At the ML-r2SCAN shifted to the HSE06 gap level, LiTmSiO$_{4}$ in Pnma shows a Abbe number of 66.
According to ML-r2SCAN, LaNiGaC in P4/nmm has an interband ε2 (1 eV) of 25.1.
At the ML-r2SCAN+U level, Y$_{2}$Cu$_{2}$O$_{5}$ in Pm shows a hole polaron binding of 219 meV.
At the ML-r2SCAN level, LaFeSb$_{2}$ in P4/nmm shows a resistivity times mean free path along best axis of 20.3 ×10⁻¹⁶ Ω m².
According to ML-r2SCAN, TmMn$_{4}$N in P6/mmm has a longitudinal sound speed of 5.07 km/s.
According to ML-r2SCAN+rVV10, AgSn$_{4}$Se$_{5}$ in I4 has an interband ε2 (3 eV) of 21.0.
According to ML-HSE06, RbBe4(BO3)3 in Pnma has an estimated least direct gap of 7.25 eV.
According to ML-r2SCAN+SOC, Ho3As5O12 in I-43m (remark: 4f levels left out) has a r2SCAN gap with the coupling of 4.08 eV.